ML-r2SCAN+rVV10 with HSE06 band edges gives ZrSiO4(101) with a Zr(0001) overlayer a Schottky barrier height for electrons of 1.87 eV.
ML-r2SCAN+rVV10 with HSE06 band edges predicts that SrF2(111) with a Ni(001) overlayer has a Schottky barrier height for electrons of 3.34 eV.